Machine-learning estimates, not calculations

ferroelectric orthorhombic hafnium oxide, Ta–C complex (Ta(Hf)–C(Hf)) by estimated HSE06 hybrid DFT -> E_b (E_F = E_v + E_g/2, positive means attraction) 0.65 eV